Approximate values: calculated results with some random noise added.

Modelling S on C's site next to Si on C's site in 4H-SiC (P63mc) with approximate hybrid DFT (HSE06), one finds that the pair binding energy (positive if bound) for neutral defects is -0.16 eV.
Approximate DFT (r2SCAN) puts the metastable (+2/+1) CTL above the VBM for a Si–Si defect pair (Si(Al)–Si(Al)) in theta-Al2O3 at about 5.12 eV.
When the InP/InP0.875As0.125 interface, strained to InP (001) is treated with approximate HSE06 + spin-orbit coupling, the VBM of InP relative to InAs0.125P0.875 is about 0.22 eV.
Turning to B on Ga's site next to Si on Ga's site in zinc-blende GaAs (F-43m), the approximate hybrid DFT (HSE06) pair binding energy (positive if bound) for neutral defects amounts to about -0.28 eV.
